Rough figures, taken from calculations and perturbed at random

compound, symmetry, system, method, result
wurtzite GaN, -, O at a site normally held by N with S at a site normally held by N as its nearest neighbour, approximate HSE06, Fermi-level-dependent binding energy at the valence band's top -0.63 eV
4H-SiC, P63mc, Sc on Si's site next to Si on C's site, approximate HSE06, binding energy (positive if they attract) (Sc_Si(0) + Si_C(+1) → Sc_Si–Si_C(+1)) 1.23 eV